# Properties predicted by machine learning

melt-quenched amorphous MgO–Ta$_2$O$_5$ (74.2 mol% MgO, 25.8 mol% Ta$_2$O$_5$) | ML-r²SCAN+rVV10 (remark: a learned potential made the glass) | mass density 6.03 g/cm³
Ca$_{14}$Sn$_3$As$_{12}$ in P4$_2$/n | ML-HSE06 | estimated band-gap energy 1.02 eV
GeAsO in Pnna | ML-r²SCAN+rVV10 | bulk modulus B$_0$ 34.2 GPa
(O$_2$)SbCl$_6$ in C2/m | ML-HSE06 | estimated band-gap energy 1.40 eV
CsBiSb2O7 in Pmc21, (210) surface, from the bulk band edges | ML-r2SCAN | E$_{vac}$ − E$_{VBM}$ 6.80 eV
CdSb2Se2S2 in R-3m | ML-r2SCAN | electronic contribution to the dielectric constant from r2SCAN 13.6
NaTiH in P4/nmm, (110) face | ML-r2SCAN | work function 2.89 eV
Ti$_4$V(PO$_4$)$_6$ in R-3 | ML-r²SCAN+U | bulk modulus B$_0$ 113 GPa
melt-quenched amorphous Zr$_9$Sb$_8$Te$_{60}$Se$_{23}$ (at.%) | ML-r²SCAN with HSE06's shift (remark: a learned potential made the glass; this method failed a lab check) | estimated band gap energy by the Tauc method 0.71 eV
CaCdTi2O6 in P21/m | ML-r2SCAN | static ε$_r$ 106
NiPb on an amorphous HfO$_2$ substrate | ML-r2SCAN (remark: a learned potential made the glass) | rigid work of separation 0.20 J/m2
YCuS$_2$(100) on NbAs$_2$(10-1) | ML-r²SCAN+rVV10 (remark: this method failed a lab check) | interface separation energy 0.60 J/m2